Machine-learning estimates, not calculations

| crystal | functional | remark | work of separation per unit area [J m-2] |
|---|---|---|---|
| film of PdCu3(110) (Pm-3m) on TbHg(110) (Pm-3m) | ML-predicted r2SCAN+rVV10 | - | 3.18 |
| P4/mmm FeNi(001) on P42/mnm MoO2(001) | ML-predicted r2SCAN+rVV10 | - | 2.68 |
| film of CdTe(110) (F-43m) on GeSe(001) (Pnma) | ML-predicted r2SCAN+rVV10 | - | 0.22 |
| film of Mo5Si3(110) (I4/mcm) on SrBi2O4(100) (C2/m) | ML-predicted r2SCAN+rVV10 | this method failed a lab check: work of separation | 1.15 |
| film of ZrB12(100) (Fm-3m) on K(100) (Im-3m) | ML-predicted r2SCAN+rVV10 | - | 1.44 |
| film of NbSb2(001) (C2/m) on Ti(0001) (P63/mmc) | ML-predicted r2SCAN+rVV10 | - | 3.74 |
| film of NbN(10-12) (P-6m2) on XeF2(101) (I4/mmm) | ML-predicted r2SCAN+rVV10 | this method failed a lab check: work of separation | 4.6 |
| film of Li(100) (Im-3m) on AlSb(110) (F-43m) | ML-predicted r2SCAN+rVV10 | this method failed a lab check: work of separation | 1.46 |
| film of CaPdF6(01-12) (R-3) on CsAgO(110) (I4/m) | ML-predicted r2SCAN+rVV10 | - | 0.9 |
| Fm-3m Al(110) on I4/mmm La2O2Te(102) | ML-predicted r2SCAN+rVV10 | this method failed a lab check: work of separation | 0.72 |
| film of CaTi2O4(001) (Cmcm) on TiB2(0001) (P6/mmm) | ML-predicted r2SCAN+rVV10 | - | 3.12 |
| P63/mmc Ru(10-10) on I4/mmm Ca4As2O(101) | ML-predicted r2SCAN+rVV10 | this method failed a lab check: work of separation | 2.44 |
| film of Cu(110) (Fm-3m) on SrSb2O6(10-11) (P-31m) | ML-predicted r2SCAN+rVV10 | this method failed a lab check: work of separation | 1.49 |
| Cmcm NiB(010) on Pm-3n Nb3Ge(110) | ML-predicted r2SCAN+rVV10 | - | 3.71 |
| film of V3Sn(100) (Pm-3n) on P2O5(100) (Pnma) | ML-predicted r2SCAN+rVV10 | this method failed a lab check: work of separation | 0.76 |
| film of HoN(100) (Fm-3m) on ZnAs2(100) (P21/c) | ML-predicted r2SCAN+rVV10 | - | 0.85 |